TiInCu$_{3}$Te$_{4}$ (001) surface (P2$_{1}$/m), from the bulk band edges by ML-HSE06 -> ionization potential 4.78 eV
Sr2Li3Mg3TaN6 (Cc), (010) surface, from the bulk band edges by ML-HSE06 -> ionization potential 3.99 eV
Ra2NdBiO6 (Pc), (010) surface, from the bulk band edges by ML-HSE06 (remark: 4f levels left out) -> ionization potential 6.58 eV
LaGdCuTiO6 (P1), (001) surface, from the bulk band edges by ML-r²SCAN+U -> ionization potential 5.59 eV
Tb$_{2}$Ge$_{4}$O$_{11}$ (111) surface (C2/c), from the bulk band edges by ML-HSE06 (remark: 4f levels left out) -> ionization potential 8.39 eV
C$_{6}$H$_{8}$Br$_{2}$O$_{4}$Pb$_{2}$ (010) surface (P2$_{1}$/c), from the bulk band edges by ML-r²SCAN+rVV10 -> ionization potential 6.65 eV
C$_{3}$H$_{6}$O$_{2}$ (010) surface (P2$_{1}$/c), from the bulk band edges by ML-HSE06 -> ionization potential 7.15 eV
SrSnBi$_{2}$O$_{6}$ (10$\bar{1}$4) surface (R$\bar{3}$), from the bulk band edges by ML-HSE06 -> ionization potential 6.27 eV
In$_{2}$ZnLa$_{2}$Sb$_{6}$O$_{22}$ (110) surface (P4$_{1}$22), from the bulk band edges by ML-r2SCAN -> ionization potential 7.14 eV
Ta$_{2}$CuO$_{6}$ (201) surface (P$\bar{1}$), from the bulk band edges by ML-HSE06 -> ionization potential 8.38 eV
Ca$_{3}$P$_{4}$ (010) surface (Fdd2), from the bulk band edges by ML-r²SCAN+rVV10 -> ionization potential 3.81 eV
PtMo$_{2}$Ba$_{3}$O$_{9}$ (01$\bar{1}$2) surface (R$\bar{3}$m), from the bulk band edges by ML-r²SCAN+U -> ionization potential 3.71 eV
KGeICl$_{2}$ (010) surface (P2$_{1}$/m), from the bulk band edges by ML-HSE06 -> ionization potential 5.98 eV
Al$_{2}$FeO$_{4}$ (0001) surface (P$\bar{3}$m1), from the bulk band edges by ML-r²SCAN+rVV10 -> ionization potential 4.10 eV
CdB$_{2}$H$_{8}$ (100) surface (P4$_{2}$nm), from the bulk band edges by ML-r2SCAN -> ionization potential 7.68 eV
CaHAsO4·2H2O (Cc), (100) surface, from the bulk band edges by ML-r²SCAN+rVV10 -> ionization potential 7.42 eV
Y$_{3}$Ba$_{2}$Si$_{2}$O$_{8}$F$_{5}$ (100) surface (Pba2), from the bulk band edges by ML-HSE06 -> ionization potential 7.45 eV
SrB$_{2}$S$_{4}$ (20$\bar{2}$5) surface (R$\bar{3}$), from the bulk band edges by ML-r2SCAN -> ionization potential 6.84 eV
La$_{6}$TeO$_{12}$ (0001) surface (R$\bar{3}$), from the bulk band edges by ML-r2SCAN -> ionization potential 5.84 eV
olivine NiLiAsO$_{4}$ (010) surface, from the bulk band edges by ML-r2SCAN -> ionization potential 6.99 eV
Y$_{4}$BaGe$_{5}$O$_{17}$ (010) surface (P2$_{1}$/m), from the bulk band edges by ML-r2SCAN -> ionization potential 7.15 eV
TaInPb$_{2}$O$_{6}$ (131) surface (C2/m), from the bulk band edges by ML-HSE06 -> ionization potential 6.64 eV
PtAg$_{5}$MgBr$_{2}$F$_{9}$ (130) surface (Cc), from the bulk band edges by ML-HSE06 -> ionization potential 7.55 eV
MoSrO$_{4}$ (101) surface (I4$_{1}$/amd), from the bulk band edges by ML-HSE06 -> ionization potential 6.84 eV